Properties predicted by machine learning for possibly hypothetical materials:

TiO2/Ta2O5-doped HfO2 glass (13.2 mol% TiO2 and 9.9 mol% Ta2O5) was studied in ML-r2SCAN with HSE06's shift (remark: a learned potential made the glass; this method failed a lab check), where its predicted optical gap E_opt from Tauc extrapolation equals 4.45 eV.

Si–B–Hf–Ti–O–N glass (20.1 at.% Si, 8.3 at.% B, 6.3 at.% Hf, 4.7 at.% Ti, 32.7 at.% O and 27.9 at.% N) was studied in ML-r2SCAN with HSE06's shift (remark: a learned potential made the glass; this method failed a lab check), where its predicted optical gap E_opt from Tauc extrapolation equals 3.50 eV.

Within ML-r2SCAN with HSE06's shift, Hf–Si–Ge–O–N glass (25.8 at.% Hf, 9.6 at.% Si, 3.1 at.% Ge, 30.8 at.% O and 30.8 at.% N) (remark: a learned potential made the glass; this method failed a lab check) is found to have a predicted optical gap E_opt from Tauc extrapolation of 3.58 eV.

Within ML-r2SCAN with HSE06's shift, Si–Zr–O–N glass (26.7 at.% Si, 9.4 at.% Zr, 47.3 at.% O and 16.6 at.% N) (remark: a learned potential made the glass; this method failed a lab check) is found to have a predicted optical gap E_opt from Tauc extrapolation of 4.19 eV.

amorphous Te53Ta47 oxide was studied in ML-r2SCAN with HSE06's shift (remark: a learned potential made the glass; this method failed a lab check), where its predicted optical gap E_opt from Tauc extrapolation equals 3.89 eV.

Within ML-r2SCAN with HSE06's shift, Hf19Si11.2Al3.7O66 glass (remark: a learned potential made the glass; this method failed a lab check) is found to have a predicted optical gap E_opt from Tauc extrapolation of 5.84 eV.

Within ML-r2SCAN with HSE06's shift, AgSbTeSe glass (atomic ratio Ag:Sb:Te:Se = 45:6:7:42) (remark: a learned potential made the glass; this method failed a lab check) is found to have a predicted optical gap E_opt from Tauc extrapolation of 0.88 eV.

GeSbSeS glass (atomic ratio Ge:Sb:Se:S = 23:38:18:21) was studied in ML-r2SCAN with HSE06's shift (remark: a learned potential made the glass; this method failed a lab check), where its predicted optical gap E_opt from Tauc extrapolation equals 0.58 eV.

InGeSe glass (atomic ratio In:Ge:Se = 11:12:77) was studied in ML-r2SCAN with HSE06's shift (remark: a learned potential made the glass; this method failed a lab check), where its predicted optical gap E_opt from Tauc extrapolation equals 1.51 eV.

Al15.2La12.5Hf6.8Si3.4O62 glass was studied in ML-r2SCAN with HSE06's shift (remark: a learned potential made the glass; this method failed a lab check), where its predicted optical gap E_opt from Tauc extrapolation equals 5.90 eV.

Within ML-r2SCAN with HSE06's shift, NbTeSe glass (atomic ratio Nb:Te:Se = 8:34:58) (remark: a learned potential made the glass; this method failed a lab check) is found to have a predicted optical gap E_opt from Tauc extrapolation of 0.89 eV.

SnSiSbSe glass (atomic ratio Sn:Si:Sb:Se = 10:36:20:34) was studied in ML-r2SCAN with HSE06's shift (remark: a learned potential made the glass; this method failed a lab check), where its predicted optical gap E_opt from Tauc extrapolation equals 0.83 eV.

Within ML-r2SCAN with HSE06's shift, GeSeS glass (atomic ratio Ge:Se:S = 3:30:67) (remark: a learned potential made the glass; this method failed a lab check) is found to have a predicted optical gap E_opt from Tauc extrapolation of 2.06 eV.

Within ML-r2SCAN with HSE06's shift, glassy LaMgAs (atomic ratio La:Mg:As = 81:7:12) (remark: a learned potential made the glass; this method failed a lab check) is found to have a predicted optical gap E_opt from Tauc extrapolation of 2.23 eV.

Within ML-r2SCAN with HSE06's shift, Hf–La–Zr–O–N glass (18.9 at.% Hf, 13.7 at.% La, 4.5 at.% Zr, 54.1 at.% O and 8.8 at.% N) (remark: a learned potential made the glass; this method failed a lab check) is found to have a predicted optical gap E_opt from Tauc extrapolation of 3.97 eV.

Ge30.1Mg4.9O65 glass was studied in ML-r2SCAN with HSE06's shift (remark: a learned potential made the glass; this method failed a lab check), where its predicted optical gap E_opt from Tauc extrapolation equals 4.35 eV.